AgMg(110) on ZnO(10−10) (wurtzite structure) / ML-r²SCAN+rVV10 (remark: this method failed a lab check) / ideal work of separation (W$_{sep}$) 1.60 J/m2
ZrNb3Ga2C2 (P3m1) / ML-r²SCAN / plasma frequency ω$_{p}$ 3.56 eV
ZnSe/In$_{0.5}$Al$_{0.125}$Ga$_{0.375}$P interface on InAs(110) / ML-HSE06 + SOC (remark: this method failed a lab check) / valence-band offset (first layer minus the second layer) -0.41 eV
Sc2Te6WAu2 (Fmmm) / ML-r²SCAN+rVV10 / plasma frequency ω$_{p}$ 1.06 eV